Rough figures, taken from calculations and perturbed at random

With approximate HSE06, we obtain for O$_{\mathrm{i}}$-Hf$_{\mathrm{Al}}$ in alpha-aluminum oxide a pairing energy (Hf$_{\mathrm{Al}}^{•}$ + O$_{\mathrm{i}}^{×}$ → (Hf$_{\mathrm{Al}}$–O$_{\mathrm{i}}$)$^{•}$, positive = bound) of 0.63 eV.
Calculations on Ge on Zr's site next to Sr on Zr's site in monoclinic ZrO2 in P21/c with approximate HSE06 (remark: the host may rearrange around Ge_Zr–Sr_Zr(0); the host may rearrange around Sr_Zr(0)) yield a pairing energy (neutral pair from neutral constituents, positive = bound) of 1 eV.
Calculations on Li$_{\mathrm{i}}$-C$_{\mathrm{O}}$ in beta-gallium(III) oxide in C2/m with approximate HSE06 yield a pairing energy (neutral pair from neutral constituents, positive = bound) of 0.71 eV.
Calculations on Vac$_{\mathrm{N}}$-In$_{\mathrm{Ga}}$ in α-gallium(III) nitride with approximate HSE06 yield a (+2/+1) defect level above the top of the valence band of 0.16 eV.
Calculations on Al on Y's site next to Si on Y's site in cubic Y2O3 in Ia-3 with approximate HSE06 (remark: the host may rearrange around Al_Y–Si_Y(+3)) yield a (+3/+2) defect level above the top of the valence band of 0.45 eV.
Calculations on Hf$_{\mathrm{i}}$ migration in diamond-cubic silicon in Fd$\bar{3}$m (net charge 0, unpaired electrons: 2) with approximate r2SCAN (remark: If the spin changes on the way, to 0 unpaired electrons, the barrier in HSE06 could be as low as 2.17 eV) yield a 3D migration barrier of 2.84 eV.
Calculations on interstitial vanadium diffusion in bixbyite scandia in Ia$\bar{3}$ (doubly positive, unpaired electrons: 3) with approximate r2SCAN yield a 3D migration barrier of 2.21 eV.
With approximate HSE06, we obtain for diffusion of Ge-site Ga via Ge vacancies in rutile germania in P4$_2$/mnm (net charge -5) (remark: The guest and the vacancy have formal charges of one sign, so they may repel, and be kept together only by the definition) a migration energy (E$_m$) parallel to [1 $\bar{1}$ 0] of 2.76 eV.
With approximate HSE06, we obtain for Mg$_{\mathrm{Si}}$-Ga$_{\mathrm{Si}}$ in 4H-silicon carbide (remark: at or just beyond a band edge in HSE06) a (+1/0) defect level above the top of the valence band of -0.15 eV.
With approximate HSE06, we obtain for Li$_{\mathrm{i}}$-Zr$_{\mathrm{Si}}$ in alpha-quartz silicon dioxide in P3$_2$21 a pairing energy (Fermi level at the valence band maximum, positive = bound) of 0.08 eV.
Calculations on Sb$_{\mathrm{Sn}}$-N$_{\mathrm{O}}$ in rutile stannic oxide with approximate HSE06 (remark: N_O–Sb_Sn(+6) may not be converged; the host may rearrange around N_O–Sb_Sn(+6); N_O(+5) can rearrange into a lower defect; N_O(+5) may not be converged; the host may rearrange around N_O(+5)) yield a pairing energy (N$_{\mathrm{O}}^{•••••}$ + Sb$_{\mathrm{Sn}}^{•}$ → (N$_{\mathrm{O}}$–Sb$_{\mathrm{Sn}}$)$^{••••••}$, positive = bound) of -0.9 eV.
With approximate HSE06, we obtain for Y$_{\mathrm{Zr}}$-Ti$_{\mathrm{Hf}}$ in ordered Hf$_{0.5}$Zr$_{0.5}$O$_2$ in Pc (chemically ordered alloy) (remark: the host may rearrange around Ti_Hf–Y_Zr(+1)) a pairing energy (Ti$_{\mathrm{Hf}}^{•}$ + Y$_{\mathrm{Zr}}^{×}$ → (Ti$_{\mathrm{Hf}}$–Y$_{\mathrm{Zr}}$)$^{•}$, positive = bound) of -0.01 eV.
Calculations on W$_{\mathrm{Hf}}$-Sc$_{\mathrm{Hf}}$ in monoclinic hafnia with approximate HSE06 yield a pairing energy (Sc$_{\mathrm{Hf}}$′ + W$_{\mathrm{Hf}}^{••}$ → (Sc$_{\mathrm{Hf}}$–W$_{\mathrm{Hf}}$)$^{•}$, positive = bound) of 0.43 eV.
Calculations on Sn$_{\mathrm{i}}$ migration in hexagonal boron nitride in P6$_3$/mmc (doubly positive) with approximate r2SCAN yield a ΔE$_m$ for migration in the (0 0 1) plane of 0.02 eV.
Calculations on Ge on Al's site next to Zn on Al's site in wurtzite AlN in P63mc with approximate HSE06 yield a pairing energy (Ge$_{\mathrm{Al}}$′ + Zn$_{\mathrm{Al}}$′ → (Ge$_{\mathrm{Al}}$–Zn$_{\mathrm{Al}}$)′′, positive = bound) of -0.04 eV.
With approximate r2SCAN, we obtain for Al migration by the interstitial mechanism in ZnTe in F-43m (zinc-blende, charge +1) a 3D migration barrier of 1.18 eV.
Calculations on Ge$_{\mathrm{C}}$-As$_{\mathrm{C}}$ in carbon in Fd$\bar{3}$m with approximate HSE06 (remark: As_C–Ge_C(-1) has rearranged away from the named sites; the host may rearrange around As_C–Ge_C(-1)) yield a pairing energy (As$_{\mathrm{C}}^{×}$ + Ge$_{\mathrm{C}}^{×}$ + e⁻ → (As$_{\mathrm{C}}$–Ge$_{\mathrm{C}}$)′, positive = bound) of -0.26 eV.
Calculations on vanadium migration by the interstitial mechanism in CaF2 in Fm-3m (fluorite-type, charge +3, unpaired electrons: 2) with approximate r2SCAN (remark: r2SCAN's barrier changed by -0.44 eV from the smaller supercell to the larger, so it may not be converged in the cell's size) yield a 3D migration barrier of 1.96 eV.
With approximate r2SCAN, we obtain for Be migration by the vacancy mechanism in GaAs in F-43m (zinc-blende, on Ga's site, paired with a vacancy of Ga, charge -4) (remark: The guest and the vacancy have formal charges of one sign, so they may repel, and be kept together only by the definition) a 3D migration barrier of 1.6 eV.
With approximate HSE06, we obtain for Vac$_{\mathrm{O}}$-Ga$_{\mathrm{Ti}}$ in rutile (titania) (remark: sensitive to the host's soft mode) a (+1/0) defect level above the top of the valence band of 3.42 eV.
With approximate r2SCAN, we obtain for Zr migration by the vacancy mechanism in Rh in Fm-3m (fcc, on Rh's site, paired with a vacancy of Rh) a 3D migration barrier of 1.58 eV.
With approximate HSE06, we obtain for Re$_{\mathrm{W}}$-C$_{\mathrm{S}}$ in 2H-tungsten disulphide in P6$_3$/mmc (remark: the donor level of Re_W is probably too deep) a pairing energy (C$_{\mathrm{S}}$′ + Re$_{\mathrm{W}}^{×}$ → (C$_{\mathrm{S}}$–Re$_{\mathrm{W}}$)′, positive = bound) of 1.19 eV.
Calculations on S on P's site next to Si on In's site in zinc-blende InP in F-43m with approximate HSE06 yield a pairing energy (S$_{\mathrm{P}}^{•}$ + Si$_{\mathrm{In}}^{•}$ → (S$_{\mathrm{P}}$–Si$_{\mathrm{In}}$)$^{••}$, positive = bound) of -0.17 eV.
With approximate HSE06, we obtain for Y$_{\mathrm{Sn}}$-Y$_{\mathrm{Sn}}$ in alpha-stannous oxide in P4/nmm a (+2/0) defect level below the bottom of the conduction band of -0.23 eV.
With approximate HSE06, we obtain for Sb$_{\mathrm{Ge}}$-N$_{\mathrm{Ge}}$ in diamond-cubic germanium a pairing energy (neutral pair from neutral constituents, positive = bound) of 1.7 eV.
With approximate HSE06, we obtain for Sn$_{\mathrm{Zn}}$-N$_{\mathrm{O}}$ in wurtzite zinc(II) oxide in P6$_3$mc a pairing energy (neutral pair from neutral constituents, positive = bound) of 2.98 eV.
With approximate HSE06, we obtain for Vac$_{\mathrm{La}}$-Al$_{\mathrm{La}}$ in hexagonal lanthana in P$\bar{3}$m1 (remark: the host may rearrange around Al_La–v_La(0); Al_La–v_La can rearrange into a lower defect; the host may rearrange around v_La(0)) a pairing energy (Fermi level at the host's own trapped hole's level, positive = bound) of 0.11 eV.